Surrogate-model predictions

* NdSe₂ (100) (P2₁/c) grown on RuSe₂ (100) (Pa-3): ML-r2SCAN+rVV10 work of separation W_sep 1.17 J/m^2
* TiTc (111) (Pm-3m) grown on ThN (100) (Fm-3m): ML-r2SCAN+rVV10 work of separation W_sep 3.41 J/m^2
* SrSn (010) (Cmcm) grown on HfTe₂ (0001) (P-3m1): ML-r2SCAN+rVV10 work of separation W_sep 0.82 J/m^2
* CaTi₂O₄ (001) (Cmcm) grown on TiRe (100) (Pm-3m): ML-r2SCAN+rVV10 work of separation W_sep 2.85 J/m^2
* I41/amd Mo2N(001) on Immm V3B4(110): ML-r2SCAN+rVV10 work of separation W_sep 4.54 J/m^2
* YGe₃ (021) (Cmcm) grown on MgGeAs₂ (100) (I-42d): ML-r2SCAN+rVV10 (remark: this method failed a lab check: work of separation) work of separation W_sep 1.16 J/m^2
* NbSe₂ (0001) (P6₃/mmc) grown on KAuO₂ (011) (Pmmm): ML-r2SCAN+rVV10 (remark: this method failed a lab check: work of separation) work of separation W_sep 0.42 J/m^2
* lithiophosphate-type Li₃PO₄ (010)/Ca (001) interface: ML-r2SCAN+rVV10 (remark: this method failed a lab check: a work of adhesion's change between two substrates) work of separation W_sep 0.56 J/m^2
* YB₁₂ (110) (Fm-3m) grown on CaMoO₄ (001) (I4₁/a): ML-r2SCAN+rVV10 (remark: this method failed a lab check: work of separation) work of separation W_sep 1.96 J/m^2
* Pm-3m ErMg(110) on P2/c GdTaO4(010): ML-r2SCAN+rVV10 (remark: this method failed a lab check: work of separation) work of separation W_sep 1.53 J/m^2
* I-4 Ni3P(110) on Pm-3n Nb3Ge(110): ML-r2SCAN+rVV10 work of separation W_sep 4.3 J/m^2
* Ga₂O₃ (100) (C2/m) grown on PdSe₂ (001) (Pbca): ML-r2SCAN+rVV10 work of separation W_sep 0.45 J/m^2
* MoN (10-10) (P6₃mc) grown on MgSiAs₂ (001) (I-42d): ML-r2SCAN+rVV10 (remark: this method failed a lab check: work of separation) work of separation W_sep 2.18 J/m^2
* In (101) (I4/mmm) grown on ZnFe₂O₄ (110) (Fd-3m): ML-r2SCAN+rVV10 (remark: this method failed a lab check: work of separation) work of separation W_sep 1.25 J/m^2
* Na₃P (0001) (P6₃/mmc) grown on Ba₅Ta₄O₁₅ (0001) (P-3m1): ML-r2SCAN+rVV10 work of separation W_sep 1 J/m^2
* Cr(110) on C(0001) (graphite structure): ML-r2SCAN+rVV10 (remark: this method failed its lab check) work of separation W_sep 1.14 J/m^2